Estimates for ideal, clean interfaces

ML-r2SCAN+rVV10 run on CaZnF4 (101) [I41/a] on top of bismuth vanadate (11-1) [C2/c] finished: work of separation = 1.28 J/m²
ML-r2SCAN+rVV10 run on vanadium (110)/disilicon dinitride oxide (010) (remark: this method failed its lab check) finished: work of separation = 3.14 J/m²
ML-r2SCAN+rVV10 run on LiPd (0001) [P-6m2] on top of calcium pyrotantalate (110) [Fd-3m] (remark: this method failed a lab check: work of separation) finished: work of separation = 0.94 J/m²
ML-r2SCAN+rVV10 run on cobalt disilicide (110) [Fm-3m] on top of niobium nitride (100) [Fm-3m] finished: work of separation = 2.41 J/m²
ML-r2SCAN+rVV10 run on I4/mcm Ba3TiS5(001) on I4/mmm SnF4(001) finished: work of separation = 0.95 J/m²
ML-r2SCAN+rVV10 run on silver oxide (100) [Pn-3m] on top of gallium nitride (110) [F-43m] finished: work of separation = 2.4 J/m²
ML-r2SCAN+rVV10 run on copper gallium telluride (110) [I-42d] on top of barium metasilicate (001) [P212121] finished: work of separation = 0.43 J/m²
ML-r2SCAN+rVV10 run on P63/mcm Y5Si3(10-10) on P4/nmm LaOBr(001) (remark: this method failed a lab check: work of separation) finished: work of separation = 0.64 J/m²
ML-r2SCAN+rVV10 run on lutetium pyrosilicate (010) [C2/m] on top of barium sulfide (100) [Fm-3m] finished: work of separation = 1.01 J/m²
ML-r2SCAN+rVV10 run on strontium pyroniobate (010) [Cmc21] on top of Ca3SnO (110) [Pm-3m] finished: work of separation = 1.17 J/m²
ML-r2SCAN+rVV10 run on dinickel germanide (100) [Pnma] on top of tantalum diantimonide (20-1) [C2/m] finished: work of separation = 2.02 J/m²
ML-r2SCAN+rVV10 run on strontium pyroniobate (010) [Cmc21] on top of Gd3BiO3 (100) [C2/m] finished: work of separation = 1.1 J/m²